Estimates for ideal, clean interfaces

[ML-r2SCAN+rVV10] Im-3m W(100) on Pm-3n Nb3Au(100): interface separation energy = 5.7 J m⁻²
[ML-r2SCAN+rVV10] tetragonal CoSn2(110)/rhombohedral PdCoO2(01-12) junction: interface separation energy = 1.76 J m⁻²
[ML-r2SCAN+rVV10] P-3m1 Ta2C(0001) on Pm-3m HfRu(111): interface separation energy = 5.11 J m⁻²
[ML-r2SCAN+rVV10] P4/mmm PdHg(110) on I41/amd Mo2N(100): interface separation energy = 2.77 J m⁻²
[ML-r2SCAN+rVV10] monoclinic TiO(001)/tetragonal TiAl3(001) junction: interface separation energy = 2.3 J m⁻²
[ML-r2SCAN+rVV10] L12 ThRh3(100)/PbFCl-type CaHBr(001) junction (remark: this method failed a lab check: work of separation): interface separation energy = 0.46 J m⁻²
[ML-r2SCAN+rVV10] L12 VIr3(100)/tetragonal Sr4As2O(001) junction (remark: this method failed a lab check: work of separation): interface separation energy = 1.85 J m⁻²
[ML-r2SCAN+rVV10] α-Ti3AlC2(0001)/tetragonal TaAs(103) junction: interface separation energy = 3.71 J m⁻²
[ML-r2SCAN+rVV10] tetragonal MoSi2(110)/cubic LiBr(100) junction (remark: this method failed a lab check: work of separation): interface separation energy = 0.61 J m⁻²
[ML-r2SCAN+rVV10] tetragonal CuMnAs(001)/orthorhombic YCuS2(100) junction (remark: this method failed a lab check: work of separation): interface separation energy = 1.22 J m⁻²
[ML-r2SCAN+rVV10] Pm-3n Nb3Te(111) on R-3m YOF(01-12) (remark: this method failed a lab check: work of separation): interface separation energy = 1.58 J m⁻²
[ML-r2SCAN+rVV10] tetragonal MoO2(101)/hexagonal Ta2AlC(0001) junction: interface separation energy = 3.92 J m⁻²
[ML-r2SCAN+rVV10] tetragonal ZnGeP2(110)/cubic Cs2TeCl6(110) junction: interface separation energy = 0.35 J m⁻²
[ML-r2SCAN+rVV10] Pm-3m Ti3AlN(111) on Fm-3m Cu(111): interface separation energy = 3.67 J m⁻²
[ML-r2SCAN+rVV10] P4/mmm NbIr(100) on P6/mmm NdGa2(0001): interface separation energy = 4.25 J m⁻²
[ML-r2SCAN+rVV10] P63/mmc AuSn(10-10) on P-4m2 AlInAs2(112) [zincblende (110)] (remark: this method failed a lab check: work of separation): interface separation energy = 1.27 J m⁻²
[ML-r2SCAN+rVV10] β-Mo2N(101)/hexagonal LiPd(0001) junction: interface separation energy = 4.01 J m⁻²
[ML-r2SCAN+rVV10] hexagonal Nb3S4(11-20)/tetragonal TaP(001) junction: interface separation energy = 2.74 J m⁻²
[ML-r2SCAN+rVV10] rutile RuO2(110)/tetragonal KInTe2(211) junction (remark: this method failed a lab check: work of separation): interface separation energy = 0.96 J m⁻²
[ML-r2SCAN+rVV10] orthorhombic Nb2B3(010)/tetragonal TlInTe2(110) junction (remark: this method failed a lab check: work of separation): interface separation energy = 2.23 J m⁻²
[ML-r2SCAN+rVV10] ZrSi2-type HfGe2(010)/marcasite-type CuSe2(010) junction: interface separation energy = 2.03 J m⁻²
[ML-r2SCAN+rVV10] Rh(001) deposited on KBr(001) (remark: this method failed a lab check: a work of adhesion's change between two substrates): work of interfacial separation per unit area = 0.63 J m⁻²
[ML-r2SCAN+rVV10] cubic SrHg(100)/TaN(11-20) [P-6m2] junction: interface separation energy = 2.12 J m⁻²
[ML-r2SCAN+rVV10] fcc Co(110)/orthorhombic ZrPtGe(100) junction: interface separation energy = 4.36 J m⁻²
[ML-r2SCAN+rVV10] Fm-3m HfB12(111) on I4/mcm CoSn2(110): interface separation energy = 2.9 J m⁻²
[ML-r2SCAN+rVV10] cubic RuAl(100)/orthorhombic SrSn(001) junction: interface separation energy = 2.82 J m⁻²
[ML-r2SCAN+rVV10] orthorhombic Zr3AlN(001)/L10 NbIr(100) junction: interface separation energy = 4.69 J m⁻²
[ML-r2SCAN+rVV10] Pm-3m HfIr3(100) on Fm-3m ZrO2(110) (remark: this method failed a lab check: work of separation): interface separation energy = 2.26 J m⁻²
[ML-r2SCAN+rVV10] cubic ScB12(111)/tetragonal CoGa3(111) junction: interface separation energy = 2.98 J m⁻²
[ML-r2SCAN+rVV10] fcc Pt(110)/orthorhombic Mo2C(101) junction: interface separation energy = 5.08 J m⁻²
[ML-r2SCAN+rVV10] fcc Au(110)/rhombohedral SrZrN2(10-14) junction (remark: this method failed a lab check: work of separation): interface separation energy = 1.47 J m⁻²
[ML-r2SCAN+rVV10] cubic PtAl(110)/cubic Ca3BiN(110) junction (remark: this method failed a lab check: work of separation): interface separation energy = 2.28 J m⁻²